Estimates from a network trained on simulations for possibly hypothetical materials.

ML-r2SCAN meta-GGA run on X1-neodymium monosilicate finished: e⁻ polaron binding energy = 203 meV
ML-r2SCAN meta-GGA run on SrTl2O4 [I4_1/a, #88] finished: e⁻ polaron binding energy = 54 meV
ML-r2SCAN+rVV10 and r2SCAN run on Ga3AsPSe4 [P-6m2] finished: e⁻ polaron binding energy = 11 meV
ML-r2SCAN meta-GGA run on BeZrN2 [P3m1, #156] finished: e⁻ polaron binding energy = 126 meV
ML-r2SCAN meta-GGA run on ZnHgS2 [P-4m2] finished: e⁻ polaron binding energy = 15 meV
ML-r2SCAN+rVV10 and r2SCAN run on Sr2Zn2P3 [C2/m, #12] finished: e⁻ polaron binding energy = 21 meV
ML-r2SCAN meta-GGA run on SrSbTePb3O9 [P-1, #2] finished: e⁻ polaron binding energy = 152 meV
ML-r2SCAN meta-GGA run on sodium trithiophosphate (Na3POS3) [Cmc2_1, #36] finished: e⁻ polaron binding energy = 98 meV
ML-r2SCAN meta-GGA run on Sr2Cu2SeSF2 [P4mm, #99] finished: e⁻ polaron binding energy = 50 meV
ML-r2SCAN meta-GGA run on Ba3WO6 [R-3] finished: e⁻ polaron binding energy = 209 meV
ML-r2SCAN meta-GGA run on Li3HfIn3Sn2Se12 [Imma, #74] finished: e⁻ polaron binding energy = 20 meV
ML-r2SCAN meta-GGA run on La2O2(TeO4) [I4_1/acd, #142] finished: e⁻ polaron binding energy = 150 meV